Neural-network predictions for known or invented materials:

ML-HSE06, on the structure from r2SCAN+U run on NdYO2(O2) [Cm, #8] finished: electronic contribution to the dielectric constant = 3.7